crystal, space group, case, method, γ_surf [J/m2]
K3NaSe4, Immm, (101) face, ML-r2SCAN+rVV10, 0.3
SrMg4O8, I4/m, (121) face, ML-r2SCAN, 0.9
YAu2Se2, I4/mmm, (112) surface, ML-r2SCAN, 0.3
Li2Al10Ga7Cu4, C2/m, (10-1) face, ML-r2SCAN, 0.8
Y5Fe2O2, Imma, (031) face, ML-r2SCAN, 1.1
Sr2Ba3LaCu2Mg4Si6, C2/m, (001) surface, ML-r2SCAN, 0.6
Nb5BiGe3, P-42c, (110) face, ML-r2SCAN, 1.3
Gd5Nb18Ga3Mo3Pt3, Amm2, (001) face, ML-r2SCAN, 1.7
Ir2MoGa, P4/mmm, (101) face, ML-r2SCAN, 2.4
MgFe4Al8, I4/mmm, (102) face, ML-r2SCAN, 1.7
AgI, Cmcm, (111) face, ML-r2SCAN+rVV10, 0.2
Bi11V4O26, P-1, (001) face, ML-r2SCAN, 0.4
Sm6Er4Te15, P4_2/nnm, (113) face, ML-r2SCAN, 0.5
Tc4Pt3Te2, P-1, (010) face, ML-r2SCAN, 0.2
SnSiO4, Cmmm, (110) face, ML-r2SCAN+rVV10, 1.4
Gd3ScO6, P-1, (2-11) surface, ML-r2SCAN, 1.0
Nb5MoC6, Pmma, (110) face, ML-r2SCAN, 2.1
NbAl2, Fd-3m, (331) face, ML-r2SCAN+rVV10, 1.9
Cl4Zr3O8, P2/c, (012) face, ML-r2SCAN, 0.3
AcAsSe, Pnma, (100) face, ML-r2SCAN+rVV10, 0.7
Pt5Ag6, C2/m, (401) face, ML-r2SCAN, 1.3
SrCPH6I3, Pm, (010) face, ML-r2SCAN, 0.1
CuWB2, P2_1/m, (11-1) face, ML-r2SCAN, 2.0
La8As4P3S, R-3m, (10-17) surface, ML-r2SCAN+rVV10, 0.9